Estimated by a model fitted to DFT

[estimated HSE06] 4H-SiC, titanium atom occupying a silicon lattice site paired with vanadium in an interstitial position: binding energy (positive if they attract) (Ti_Si(0) + vanadium_i(0) → Ti_Si–vanadium_i(0)) = 1.07 eV
[ML-HSE06] m-HfO2, one Mn atom in place of a host Hf atom in the first coordination shell of the Cu_i defect: binding energy (positive if they attract) (Fermi level at the conduction band's bottom) = 0.11 eV
[estimated HSE06] 2H-AlN, La_Al substitution next to O in place of one N atom: binding energy (positive if they attract) (Fermi level at the valence band's top) = 0.15 eV
[ML-HSE06] θ-Al2O3, Ba occupying one Al site adjacent to a single O atom replacing Al: binding energy of the pair in charge state -1 = 1.62 eV